The numbers that follow are not calculations or measurements: all are machine-learned estimates of what the specified method would give. Some random noise has been added.

Q: What is the ML-predicted HSE06 binding energy (separated minus paired, all defects neutral) for a complex of substitutional Pt and substitutional Sn at nearest-neighbour separation in Ge? A: 0.13 eV.
Question: For a single S vacancy next to the Li_W substitutional defect in bulk 2H-WS2, what is the defect-pair binding energy (all species neutral, positive for attraction) in ML-predicted HSE06? Answer: 1.2 eV.
The interfacial dopant segregation energy for Al at a site normally held by Si at the interface that SiGe(110) forms with Pt3Si (remark: an idealized interface), according to ML-predicted r2SCAN, is -1.14 eV.
The ML-predicted HSE06 number for the binding energy of a complex of Cr on the Ga sublattice and Mo substituting for Ga at nearest-neighbour separation in β-Ga2O3 (remark: all defects neutral) is 0.67 eV.
The table lists the ML-predicted HSE06 overall binding energy for a complex of one vacancy and one Zn and two N on adjoining lattice sites in Si (Fd-3m) (remark: all defects neutral) as about 6.44 eV.
ML-predicted HSE06 predicts the binding energy (neutral pair relative to its separate neutral parts, positive if bound) for a pair of adjacent defects in 4H-SiC comprising one Ag atom in place of a host Si atom and a single Ru atom replacing Si to be 0.8 eV.
Here the segregation energy (minimum dopant energy over interface sites minus its energy within the semiconductor) for a single Pd interstitial in the interfacial region of MoN/Si(001) (remark: an idealized interface) is given by ML-predicted r2SCAN as about -1.6 eV.
Modelling Te substituting for S and substitutional Ca on the Mo site in adjacent positions in the monolayer MoS2 lattice (remark: all defects neutral) with ML-predicted HSE06, one finds that the pair binding energy is 0.41 eV.
The pair stabilization energy (energy saved by combining two neutral defects into a neutral complex) obtained with ML-predicted HSE06 for the Se_N substitutional defect in the first coordination shell of the Mo_i defect in GaN (P63mc) is 0.79 eV.
The work of adhesion (energy per area to part the interface into relaxed surfaces, leaving the impurity where the energy is lower) obtained with ML-predicted r2SCAN for Ag(001) on ZrO2(001) (tetragonal zirconia structure) with 12.4 atoms/nm² of Mn where the two meet (remark: not checked against measurements) is 2.29 J/m².
ML-predicted HSE06 neutral complex binding energy for vanadium at an interstitial site next to the Se-on-O substitution in TiO2 (P42/mnm): about -0.2 eV.
For Bi(0001) on N-ended TaN(10-12) (tungsten carbide structure) with 2.33 ML of B where the two meet (remark: not checked against measurements), the interfacial work of separation at the ML-predicted r2SCAN level of theory is 0.02 J/m².
The ML-predicted HSE06 result for the complex binding energy (sum of the two neutral formation energies minus that of the neutral pair) of the Hf_i defect paired with the Mn_i defect at nearest-neighbour distance in SiGe is 1.10 eV.
The predicted relaxed separation work (lower of the values for leaving the impurity on the film or on the substrate) for the Sr(111)-on-ζ-Fe2N-type V2C(111) interface carrying 6.0e14 S atoms per square centimetre (remark: this method has passed no lab check, and failed one on pairs that react), using ML-predicted r2SCAN+rVV10, is about 1.77 J/m².
Density functional theory with ML-predicted HSE06 puts the pairing energy (isolated neutral defects minus neutral pair, positive if bound) for the Ca_Cu substitutional defect paired with vanadium occupying one Cu site at nearest-neighbour distance in cuprite Cu2O at 1.1 eV.
